Surrogate-model predictions

rhodium(001) on scheelite-structured calcium tungstate (112); surrogate r2SCAN+rVV10 (remark: this method failed a lab check: a work of adhesion's change between two substrates); ideal work of separation (W_sep): 1 J/m2